Properties predicted by machine learning.

We ran ML-DFT (r2SCAN) on BaGeO<sub>2</sub>(SO<sub>4</sub>) (No. 14) (at 300 K) and found that its median v<sub>g</sub> of heat-carrying phonons is 2.2 km/s.
When SiSbSe3 (R-3) (at 300 K) is calculated with ML-r2SCAN+rVV10, the median v<sub>g</sub> of heat-carrying phonons is 1.8 km/s.
We ran ML-r2SCAN+rVV10 on Ca<sub>5</sub>Te<sub>4</sub>P<sub>6</sub>S<sub>16</sub> (No. 160) (at 300 K) and found that its median v<sub>g</sub> of heat-carrying phonons is 1.6 km/s.
We ran ML-r2SCAN+U on K3Fe2F9 (P63/mmc) (at 300 K) and found that its median v<sub>g</sub> of heat-carrying phonons is 2.0 km/s.
We ran ML-DFT (r2SCAN) on BeMoN<sub>2</sub> (No. 194) (at 300 K) and found that its median v<sub>g</sub> of heat-carrying phonons is 5.1 km/s.
We ran ML-r2SCAN+U on CrSnSbO6 (P42nm) (at 300 K) and found that its median v<sub>g</sub> of heat-carrying phonons is 4.0 km/s.
When InAu<sub>3</sub>O<sub>6</sub> (No. 12) (at 300 K) is calculated with ML-r2SCAN+U, the median v<sub>g</sub> of heat-carrying phonons is 2.5 km/s.
When Ag<sub>2</sub>HgSiS<sub>4</sub> (No. 121) (at 300 K) is calculated with ML-r2SCAN+rVV10, the median v<sub>g</sub> of heat-carrying phonons is 1.4 km/s.
When zinc cyanamide (No. 166) (at 300 K) is calculated with ML-DFT (r2SCAN), the median v<sub>g</sub> of heat-carrying phonons is 3.9 km/s.
When Tb<sub>2</sub>V<sub>2</sub>O<sub>7</sub> (No. 227) (at 300 K) is calculated with ML-r2SCAN+U, the median v<sub>g</sub> of heat-carrying phonons is 2.9 km/s.
We ran ML-DFT (r2SCAN) on CdMgSi<sub>2</sub>P<sub>4</sub> (No. 82) (at 300 K) and found that its median v<sub>g</sub> of heat-carrying phonons is 3.2 km/s.
We ran ML-DFT (r2SCAN) on Cu<sub>3</sub>PSe<sub>3</sub>S (No. 8) (at 300 K) and found that its median v<sub>g</sub> of heat-carrying phonons is 2.4 km/s.
We ran ML-DFT (r2SCAN) on Mg<sub>2</sub>CdSeO<sub>6</sub> (No. 14) (at 300 K) and found that its median v<sub>g</sub> of heat-carrying phonons is 3.2 km/s.
We ran ML-DFT (r2SCAN) on SrMnAs<sub>2</sub> (No. 14) (at 300 K) and found that its median v<sub>g</sub> of heat-carrying phonons is 1.9 km/s.
We ran ML-r2SCAN+rVV10 on MgZnSnSe<sub>4</sub> (No. 82) (at 300 K) and found that its median v<sub>g</sub> of heat-carrying phonons is 1.9 km/s.
We ran ML-DFT (r2SCAN) on IrBiP (No. 14) (at 300 K) and found that its median v<sub>g</sub> of heat-carrying phonons is 2.2 km/s.
We ran ML-DFT (r2SCAN) on strontium pyrotantalate (No. 227) (at 300 K) and found that its median v<sub>g</sub> of heat-carrying phonons is 2.9 km/s.
When Ca2CuAlO5 (Ima2) (at 300 K) is calculated with ML-DFT (r2SCAN), the median v<sub>g</sub> of heat-carrying phonons is 3.9 km/s.
We ran ML-r2SCAN+U on ZnNi2O4 (I41/amd) (at 300 K) and found that its median v<sub>g</sub> of heat-carrying phonons is 3.6 km/s.
When InSbO<sub>3</sub> (No. 62) (at 300 K) is calculated with ML-r2SCAN+rVV10, the median v<sub>g</sub> of heat-carrying phonons is 2.4 km/s.
When Ba<sub>2</sub>TeO<sub>5</sub> (No. 8) (at 300 K) is calculated with ML-r2SCAN+rVV10, the median v<sub>g</sub> of heat-carrying phonons is 2.2 km/s.
We ran ML-DFT (r2SCAN) on Tb<sub>2</sub>OTe<sub>2</sub> (No. 14) (at 300 K) and found that its median v<sub>g</sub> of heat-carrying phonons is 1.8 km/s.
When K9Fe4Bi2I9F18 (P-1) (at 300 K) is calculated with ML-r2SCAN+U, the median v<sub>g</sub> of heat-carrying phonons is 1.4 km/s.
When manganese metavanadate (No. 12) (at 300 K) is calculated with ML-r2SCAN+U, the median v<sub>g</sub> of heat-carrying phonons is 3.2 km/s.